Surrogate-model predictions

orthorhombic WP2(010)/hexagonal Zr2InN(10-10) junction by ML-estimated r2SCAN+rVV10 -> work per unit area to separate the interface into two free surfaces 2.4 J m⁻²